| compound | symmetry | case | functional | remark | result |
|---|---|---|---|---|---|
| Ta2V2GaMoIr2 | Fm-3m, cubic | - | ML-r²SCAN | - | shear modulus 109 GPa |
| Er2Mn12P7 | P-6, hexagonal | neutral Er vacancy, Er-rich | ML-r²SCAN | - | formation energy 3.4 eV |
| CaMn2Sb2 | P-3m1, trigonal | (0001)-oriented surface, from the bulk band edges | ML-r²SCAN+rVV10 | - | ionization potential 4.0 eV |
| YMn15Se32 | R-3m | - | ML-r²SCANh | - | estimated band gap 0.0 eV |
| 1L-HfSe2 on a Ta2Se electrode | - | - | ML-r²SCAN+rVV10 | - | unrelaxed work of separation 0.4 J/m² |
| La4Ti3O12(0001)/cubic PbTiO3(110) interface | - | - | ML-r²SCAN+rVV10 | this method failed a lab check | work of separation 1.4 J/m² |
| amorphous Si0.92Mg0.08O1.104N0.544 | - | - | ML-r²SCAN with HSE06's shift | a learned potential made the glass; this method failed a lab check | estimated Tauc gap 5.5 eV |
| ZnBeSe2 | Cm, monoclinic | - | ML-HSE06 with spin-orbit coupling | - | estimated band gap 3.3 eV |
| Ca3ZnTi2 | P4/mmm, tetragonal | (100)-oriented surface | ML-r²SCAN | - | work function 2.9 eV |
| R-3 Ba2BiSbO6(11-20) on P42/mcm AgTaF6(001) | - | - | ML-r²SCAN+rVV10 with HSE06 band edges | - | valence offset (film less substrate) 2.4 eV |
| Rb2Ti2O5 | Pbam | (110) surface | ML-r²SCAN | - | ionization potential 4.5 eV |
| lead scandium antimonate | C2/c, monoclinic | - | ML-r²SCANh | without LO-TO splitting | highest zone-center phonon 754 cm-1 |
| SrSn(BO3)2 | R-3 | (01-12) surface | ML-r²SCAN | - | ionization potential 7.2 eV |
| Cd3TeSe2 | Imm2, orthorhombic | (100)-oriented surface | ML-r²SCAN | - | surface energy 0.3 J/m2 |
| gallium selenide | P63/mmc, hexagonal | S on the Se site, in the growth that favours it most | ML-r²SCAN+rVV10 with HSE06 band edges | further charges may be stable | formation energy with Fermi level in mid gap 0.1 eV |
| Y2Rh2Ge | Immm | - | ML-r²SCAN | - | formation energy -0.9 eV/atom |
| Sc4MoGe5 | P4/mmm, tetragonal | neutral Sc vacancy, Sc-rich | ML-r²SCAN | - | formation energy 2.0 eV |
| CuAl2SbO6 | P1, triclinic | - | ML-r²SCAN+rVV10 | - | shear modulus 78 GPa |
| BaAu3In3 | Pmmn, orthorhombic | - | ML-r²SCAN+rVV10 | - | estimated band gap 0.0 eV |
| Ti3In5 | C2/m, monoclinic | (001)-oriented surface | ML-r²SCAN | - | adsorption energy of H2O by r2SCAN -0.5 eV |
| BeSnO3 | R-3 | - | ML-r²SCAN | - | hole mass 2.7 m_e |
| Pd | Fm-3m | dilute Zr solute | ML-r²SCAN | - | heat of solution from its element -3.7 eV |
| CuIrO3 | P2/m, monoclinic | - | ML-HSE | - | estimated band gap 0.1 eV |
| KPr2RuO6 | C2/c, monoclinic | - | ML-r²SCAN | 4f levels left out | estimated band gap 1.4 eV |